# Surrogate-model predictions

Calculations on amorphous Ta58B24Hf18 with ML-r2SCAN (remark: a learned potential made the glass) yield a gravimetric density of 14.5 g cm⁻³.
Calculations on Ga₀.₅₄In₀.₄₆O₁.₅ glass with ML-r2SCAN+rVV10 (remark: a learned potential made the glass) yield a gravimetric density of 6.1 g cm⁻³.
Calculations on Ge₀.₆₂Ti₀.₂₈Zr₀.₀₆Sr₀.₀₄O₁.₉₆ glass with ML-r2SCAN+rVV10 (remark: a learned potential made the glass) yield a gravimetric density of 4.0 g cm⁻³.
With ML-r2SCAN+rVV10, we obtain for amorphous Hf60Zr40 oxynitride with 14% N (remark: a learned potential made the glass) a gravimetric density of 8.0 g cm⁻³.
With ML-r2SCAN+rVV10, we obtain for amorphous Si63Al23B14 oxynitride with 39% N (remark: a learned potential made the glass) a gravimetric density of 2.7 g cm⁻³.
Calculations on Ag₀.₀₄Sb₀.₁₁Te₀.₈₅ glass with ML-r2SCAN+rVV10 (remark: a learned potential made the glass) yield a gravimetric density of 6.0 g cm⁻³.
Calculations on Ba₀.₄₈Hf₀.₄₂Bi₀.₁O₁.₄₇ glass with ML-r2SCAN+rVV10 (remark: a learned potential made the glass) yield a gravimetric density of 7.0 g cm⁻³.
Calculations on amorphous Pt78Co22 oxynitride with 64% N with ML-r2SCAN+rVV10 (remark: a learned potential made the glass) yield a gravimetric density of 9.6 g cm⁻³.
Calculations on Ge₀.₂₃Te₀.₅₇Se₀.₂ glass with ML-r2SCAN+rVV10 (remark: a learned potential made the glass) yield a gravimetric density of 5.1 g cm⁻³.
Calculations on Te₀.₄₁Pb₀.₃₂Ge₀.₂₇O₁.₆₈ glass with ML-r2SCAN+rVV10 (remark: a learned potential made the glass) yield a gravimetric density of 6.2 g cm⁻³.
Calculations on amorphous Al84B16 oxide with ML-r2SCAN+rVV10 (remark: a learned potential made the glass) yield a gravimetric density of 3.0 g cm⁻³.
With ML-r2SCAN+rVV10, we obtain for BSiOxNy glass (B:Si = 75:25, O:N = 80:20) (remark: a learned potential made the glass) a gravimetric density of 2.0 g cm⁻³.
With ML-r2SCAN+rVV10, we obtain for Ti₀.₀₇As₀.₂₉Sb₀.₀₇Te₀.₅₇ glass (remark: a learned potential made the glass) a gravimetric density of 5.4 g cm⁻³.
Calculations on Fe₀.₇₈Ni₀.₁₇P₀.₀₅ glass with ML-r2SCAN (remark: a learned potential made the glass) yield a gravimetric density of 7.7 g cm⁻³.
With ML-r2SCAN+rVV10, we obtain for Al₀.₄₈Sr₀.₄Nb₀.₁₂O₁.₄₂ glass (remark: a learned potential made the glass) a gravimetric density of 3.9 g cm⁻³.
With ML-r2SCAN+rVV10, we obtain for amorphous Ir41Zr28P23Al8 oxide (remark: a learned potential made the glass) a gravimetric density of 5.6 g cm⁻³.
Calculations on Fe₀.₅₉Co₀.₃₄P₀.₀₇ glass with ML-r2SCAN (remark: a learned potential made the glass) yield a gravimetric density of 7.8 g cm⁻³.
With ML-r2SCAN+rVV10, we obtain for Ge₀.₀₉Si₀.₂₁Sb₀.₂₈Te₀.₄₂ glass (remark: a learned potential made the glass) a gravimetric density of 5.1 g cm⁻³.
Calculations on amorphous B49Si21Se22P8 oxide with ML-r2SCAN+rVV10 (remark: a learned potential made the glass) yield a gravimetric density of 2.7 g cm⁻³.
Calculations on Te–S glass (60 at.% Te and 40 at.% S) with ML-r2SCAN+rVV10 (remark: a learned potential made the glass) yield a gravimetric density of 4.7 g cm⁻³.
With ML-r2SCAN+rVV10, we obtain for Zn₀.₆₁Si₀.₂₆Ga₀.₁₃O₁.₃₂₅ glass (remark: a learned potential made the glass) a gravimetric density of 4.5 g cm⁻³.
With ML-r2SCAN+rVV10, we obtain for amorphous Si76B14Cu10 oxide (remark: a learned potential made the glass) a gravimetric density of 2.3 g cm⁻³.
With ML-r2SCAN+rVV10, we obtain for Ge₀.₁₈As₀.₂Sb₀.₀₃Se₀.₅₉ glass (remark: a learned potential made the glass) a gravimetric density of 4.3 g cm⁻³.
With ML-r2SCAN+rVV10, we obtain for Si₀.₃₉P₀.₂₅B₀.₂Al₀.₁₆O₁.₉₄₅ glass (remark: a learned potential made the glass) a gravimetric density of 2.3 g cm⁻³.